These calculated values have been blurred a little, so none is exact

| compound | case | functional | remark | binding energy (positive if they attract) (C_O(0) + C_O(+1) → C_O–C_O(+1)) [eV] |
|---|---|---|---|---|
| monoclinic HfO2 | substitutional C on the O site paired with C occupying one O site at nearest-neighbour distance | approximate HSE06 | a level of C_O–C_O may be missing | 5.98 |